{"formula": "amorphous La59Nb35Hf6 oxide", "xc": "ML-r2SCAN+rVV10", "remark": "a learned potential made the glass", "E_form [eV per atom]": -3.48}
{"formula": "amorphous Sc40Ti33Y27 oxide", "xc": "ML-DFT-HSE06", "remark": "a learned potential made the glass", "predicted bandgap with tail states [eV]": 4.47}
{"formula": "Al16O3", "sg": "P3m1", "case": "(0001) surface", "xc": "an ML model of the study of adsorption in HSE06+D4 (starting from r2SCAN+rVV10's structures)", "E_ads(S) from HSE06+D4 [eV]": -1.38}
{"formula": "La3Ni2AsRh3Au", "sg": "Imm2", "xc": "ML-DFT-r2SCAN", "room-temperature resistivity [μΩ-cm]": 58}
{"formula": "iron/InGaAs2(001) Schottky junction", "xc": "ML-DFT-r2SCAN", "specific interface energy γi [J/m²]": 3.20}
{"formula": "gallium arsenide (110) (F-43m)/magnesium stannide (111) (Fm-3m) interface, fit 2", "xc": "ML-r2SCAN+rVV10", "remark": "this method failed a lab check", "ideal work of separation (W_sep) [J/m²]": 0.60}
{"formula": "yttrium dititanate (110) (Fd-3m)/strontium pyroniobate (010) (Cmc21) heterojunction", "xc": "ML-r2SCAN+rVV10 with HSE06 band edges", "valence band lineup (Y2Ti2O7 measured from Sr2Nb2O7) [eV]": 0.36}
{"formula": "Hf5Mn2Al5Co3Pd5", "sg": "F-43m", "case": "(110) face", "xc": "ML-DFT-r2SCAN", "work function Φ [eV]": 4.19}
{"formula": "amorphous Ni49Al30Zr21", "xc": "ML-DFT-r2SCAN", "remark": "a learned potential made the glass", "mass density ρm [g cm⁻³]": 6.58}
{"formula": "Zn2VN3", "sg": "R3", "case": "Zn antisite on the N site (Zn_N)", "xc": "ML-r2SCAN with HSE06 band edges", "remark": "further charges may be stable", "trap level Et − Ev (0/−) [eV]": 2.11}
{"formula": "PtCuZn2", "sg": "Pmmn", "case": "(100) face", "xc": "an ML model of the study of adsorption in HSE06+D4 (starting from r2SCAN's structures)", "ΔE_ads(CO) at the HSE06-D4 level [eV]": -1.19}
{"formula": "BaAu2SnSi", "sg": "P4/nmm", "xc": "ML-DFT-r2SCAN", "formation energy from the elements [eV per atom]": -0.57}
{"formula": "Al2GeO4F2", "sg": "Pnma", "case": "evaluated at temperature T = 300 K", "xc": "ML-DFT-r2SCAN", "isotopically pure lattice thermal conductivity [W/mK]": 21.9}
{"formula": "KAlGe2O6", "sg": "C2/c", "xc": "ML-DFT-r2SCAN", "average lattice thermal conductivity κL at room temperature without isotope scattering (Boltzmann transport equation, r2SCAN) [W/mK]": 5.0}
{"formula": "Li4TiSe4", "sg": "Pnma", "xc": "ML-DFT-HSE06", "predicted band gap [eV]": 3.02}
{"formula": "Sc3RuSi5", "sg": "P-62m", "case": "neutral Ru vacancy, Ru-rich", "xc": "ML-DFT-r2SCAN", "energy of formation [eV]": 3.02}
{"formula": "C14H10", "sg": "P21", "xc": "ML-r2SCAN+rVV10", "hole effective mass mp* [m₀]": 4.9}
{"formula": "Cu3Sn2Bi2Au3S8", "sg": "P-1", "xc": "ML-r2SCAN and r2SCAN+rVV10", "static k value": 22.0}
{"formula": "ZrIr2/silicon(001) Schottky junction, with Pd segregation", "xc": "ML-DFT-r2SCAN", "specific interface energy γi [J/m²]": -0.06}
{"formula": "SnCl2", "sg": "Pnma", "xc": "ML-r2SCAN+rVV10", "formation energy from the elements [eV per atom]": -1.22}
{"formula": "Mg2Pt3O8", "sg": "P63mc", "xc": "ML-r2SCAN+U", "predicted band gap [eV]": 1.69}
{"formula": "Be3Al2Zn6InSe4S8", "sg": "C2/c", "xc": "ML-r2SCAN+rVV10", "average lattice thermal conductivity κL at room temperature without isotope scattering (Boltzmann transport equation, r2SCAN) [W/mK]": 4.2}
{"formula": "KErTl4Se4", "sg": "R-3m", "xc": "ML-DFT-r2SCAN", "high-frequency dielectric constant ε∞ (r2SCAN)": 7.88}
{"formula": "LaFeO3", "sg": "R-3c", "xc": "ML-r2SCAN+U", "remark": "without LO-TO splitting", "highest phonon wavenumber at q = 0 (without LO–TO splitting) [cm⁻¹]": 682}